Rough figures, taken from calculations and perturbed at random.

What does approximate r²SCAN give for the GB segregation free energy of Ga solute in Ti at 750 K? about -0.57 eV.
The approximate r²SCAN result for the GB segregation free energy of In solute in Co at 800 K is about -1.1 eV.
The approximate r²SCAN data give the GB segregation free energy for Pd solute in Ta at 600 K as about -0.53 eV.
The table lists the approximate r²SCAN GB segregation free energy for Pd in Ru at 500 K as about -0.49 eV.
For reference, the approximate r²SCAN GB segregation free energy for Na in Mo at 550 K is about -1.1 eV.
Modelling Sc solute in Rh at 450 K with approximate r²SCAN, one finds that the GB segregation free energy is -0.24 eV.
In this work, the GB segregation free energy for H solute in Mo at 600 K at the approximate r²SCAN level is about -0.6 eV.
The approximate r²SCAN data give the GB segregation free energy for Mo solute in Co at 400 K as -0.33 eV.
